Surrogate-model predictions

[estimated r2SCAN+rVV10] Ag2GeO3 (001) on top of Ag2O (100): work of separation (WoS) = 1.59 J m-2
[estimated r2SCAN+rVV10] TiH2 (101) on top of Ti5Al2C3 (0001): work of separation (WoS) = 3.87 J m-2
[estimated r2SCAN+rVV10] I41/a SrMoO4(101) on P-1 Mg2V2O7(001): work of separation (WoS) = 0.67 J m-2
[estimated r2SCAN+rVV10] I4/mcm Zr2Ni(101) on Pm-3m ErMg(100): work of separation (WoS) = 2.71 J m-2
[estimated r2SCAN+rVV10] PtTe (0001) on top of monoclinic Al2O3 (100) (remark: this method failed a lab check: work of separation): work of separation (WoS) = 0.32 J m-2
[estimated r2SCAN+rVV10] α-W (100) on top of V3S (110): work of separation (WoS) = 6.01 J m-2
[estimated r2SCAN+rVV10] LaNi2 (110) on top of TiC (100): work of separation (WoS) = 2.79 J m-2
[estimated r2SCAN+rVV10] TiSi2 (010) [Cmcm] on top of BeP2 (110) (remark: this method failed a lab check: work of separation): work of separation (WoS) = 1.74 J m-2
[estimated r2SCAN+rVV10] cubic GaN (110) on top of Li3Sb (100): work of separation (WoS) = 1.98 J m-2
[estimated r2SCAN+rVV10] ZnSe2 (100) on top of BaS (100): work of separation (WoS) = 0.47 J m-2
[estimated r2SCAN+rVV10] NbSe3 (001) on top of Ca4As2O (001) (remark: this method failed a lab check: work of separation): work of separation (WoS) = 0.74 J m-2
[estimated r2SCAN+rVV10] Al(111) on Si-ended CoSi(111) (FeSi structure) (remark: this method has passed no lab check, and failed one on pairs that react): interfacial cleavage energy = 3.08 J m-2